Estimates for ideal, clean interfaces

ML-r2SCAN+rVV10 run on gadolinium scandate (001)/CaSnF₆(011̄2) finished: work of interfacial separation = 1.54 J/m^2
ML-r2SCAN+rVV10 run on iron diarsenide (010)/potassium tetrafluoroaluminate (102) finished: work of interfacial separation = 0.3 J/m^2
ML-r2SCAN+rVV10 run on YPt₃(100)/calcium tungstate (001) (remark: this method failed a lab check: work of separation) finished: work of interfacial separation = 1.07 J/m^2
ML-r2SCAN+rVV10 run on barium orthotitanate (101̄)/calcium pyroniobate (110) finished: work of interfacial separation = 1.13 J/m^2
ML-r2SCAN+rVV10 run on MgAu(111)/NbIr₃(110) finished: work of interfacial separation = 3.82 J/m^2
ML-r2SCAN+rVV10 run on zirconium monotelluride (112̄0)/CoPt(100) finished: work of interfacial separation = 3.32 J/m^2
ML-r2SCAN+rVV10 run on tantalum phosphide (103)/nickel germanide (101) finished: work of interfacial separation = 3.06 J/m^2
ML-r2SCAN+rVV10 run on vanadium(100)/SrNb₄O₆(001) finished: work of interfacial separation = 3.46 J/m^2